Values estimated by a neural network for known or invented materials:

We ran ML-r2SCAN+rVV10 on K3ThCl7 (Cm, monoclinic) and found that its hole effective mass mh* is 7.9 m0. When SrBe2ZnTe4 (I-4, tetragonal) is calculated with ML-HSE06 with spin-orbit coupling where it matters, averaged at 300 K, over all directions, the average hole effective mass (HSE06) is 0.45 m0. We ran ML-DFT-r2SCAN on CsK2YF6 (P21/c) and found that its hole effective mass mh* is 22.3 m0. We ran ML-r2SCAN+rVV10 on Ge12H14Cl2N2Sn (P21/c, monoclinic) and found that its hole effective mass mh* is 1.34 m0. When Ra2CdTeO6 (Fm-3m, cubic) is calculated with ML-DFT-r2SCAN, the hole effective mass mh* is 2.11 m0. We ran ML-DFT-r2SCAN on Sr2LaRuO6 (P21/c, monoclinic) and found that its hole effective mass mh* is 4.3 m0. When YGdSeO6 (P-31c) is calculated with ML-DFT-r2SCAN, the hole effective mass mh* is 4.1 m0. We ran ML-r2SCAN+U on LiMnB2O5 (P1, triclinic) and found that its hole effective mass mh* is 6.1 m0. We ran ML-DFT-r2SCAN on Li3SrRuN3 (R-3, rhombohedral) and found that its hole effective mass mh* is 3.4 m0. When SrPSe3 (P212121, orthorhombic) is calculated with ML-r2SCAN+rVV10, the hole effective mass mh* is 1.68 m0. We ran ML-r2SCAN+rVV10, averaged at 300 K on FeC3O3S (P-1, triclinic) and found that its direction-averaged hole mass is 16.1 m0. When ordered Ga0.75In0.25Se (P63mc, hexagonal) is calculated with ML-r2SCAN+rVV10, the hole effective mass mh* is 0.39 m0. When Tl3Al5O12 (Ia-3d, cubic) is calculated with ML-DFT-r2SCAN, the hole effective mass mh* is 5.7 m0. When Zn4H4I3BrO4 (Pnma, orthorhombic) is calculated with ML-r2SCAN, averaged at 300 K, over all directions, the direction-averaged hole mass is 1.95 m0. When CdAg4HgS4 (C2/m, monoclinic) is calculated with ML-DFT-r2SCAN, the hole effective mass mh* is 0.80 m0. We ran ML-r2SCAN+U on MnV3Sn2F20 (P-1, triclinic) and found that its hole effective mass mh* is 8.8 m0.